Learned estimates of DFT results for real and hypothetical materials

ML-r²SCAN run on YNi2Zn2C [P4/mmm] finished: reflectance (λ = 550 nm) = 46.6 %
ML-r²SCAN run on Sc2Nb15V8N6O [P-3m1] finished: reflectance (λ = 550 nm) = 56.1 %
ML-r²SCAN run on Au2CaZn [Cmcm, No. 63] finished: reflectance (λ = 550 nm) = 67.8 %
ML-r²SCAN run on Ba2Ir4Ge3Sb [P-4m2, No. 115] finished: reflectance (λ = 550 nm) = 49.4 %
ML-r²SCAN run on ScZr8Nb7C16 [P-1, No. 2] finished: reflectance (λ = 550 nm) = 37.3 %
ML-r²SCAN run on La4In6GaSi [Fmmm] finished: reflectance (λ = 550 nm) = 52.2 %
ML-r2SCAN+U run on Sr3Mn2GaO9 [P-3m1, No. 164] finished: reflectance (λ = 550 nm) = 21.6 %
ML-r²SCAN run on ZrTi2Bi [Cmcm, No. 63] finished: reflectance (λ = 550 nm) = 48.9 %
ML-r²SCAN run on Au2Ru3P4 [Ibam, No. 72] finished: reflectance (λ = 550 nm) = 47.3 %
ML-r²SCAN run on NbMnPd2 [P4/mmm, No. 123] finished: reflectance (λ = 550 nm) = 60.1 %
ML-r²SCAN run on Mn4Fe3 [P6/mmm] finished: reflectance (λ = 550 nm) = 57.9 %
ML-r²SCAN run on Cr6Ta2N [P4/mmm, No. 123] finished: reflectance (λ = 550 nm) = 56.7 %